compound & symmetry & case & method & remark & result \\
\hline
Si0.6875Ge0.1875Sn0.125/Si0.59375Ge0.40625 on Si0.34375Ge0.65625(001) & - & - & ML-HSE06 with spin–orbit coupling & this method failed a lab check & CBO (Si0.59375Ge0.40625 − Si0.6875Ge0.1875Sn0.125) -0.1 eV \\
LaCu5Zn7 & Imm2 & - & ML-r2SCAN & - & modulus of rigidity 42 GPa \\
face-centered cubic silver & - & isolated Sb impurity & ML-r2SCAN & - & ΔH_sol (elemental solute reference) 0.2 eV \\
Ta2Sn2Ru & I4/mmm & (105) surface & an ML model of the study of adsorption in HSE06 (starting from r2SCAN's structures) & - & H adsorption energy (HSE06) -0.8 eV \\